# Properties predicted by machine learning

Within ML-r2SCAN, CsBe2(BSe3)F2 (R32) is found to have a max. e31,f (clamped film) of 0.085 C m⁻².
Within ML-r2SCAN, monoclinic ZnW2O7 (P21) is found to have a max. e31,f (clamped film) of 0.80 C m⁻².
Within ML-r2SCAN, CaB5O7F3 (Cmc21) is found to have a max. e31,f (clamped film) of 0.256 C m⁻².
triclinic BaAlGe5O2N7 (P1) was studied in ML-r2SCAN, where its max. e31,f (clamped film) equals 1.27 C m⁻².